Surrogate-model predictions for possibly hypothetical materials.

tetragonal ZnIn2Te4 (100) on top of cubic TiCoSb (100), fit 2 | ML-r2SCAN+rVV10 (remark: this method failed a lab check) | work of separation (WoS) 1.6 J m-2
cubic LiGa (111) on top of tetragonal BaTe2 (100) | ML-r2SCAN+rVV10 (remark: this method failed a lab check) | work of separation (WoS) 1.0 J m-2
cubic Au (111) on top of monoclinic Mg3P2O8 (011) | ML-r2SCAN+rVV10 (remark: this method failed a lab check) | work of separation (WoS) 0.4 J m-2
orthorhombic GeS (001) on top of orthorhombic Y3TaO7 (100), fit 2 | ML-r2SCAN+rVV10 (remark: this method failed a lab check) | work of separation (WoS) 1.1 J m-2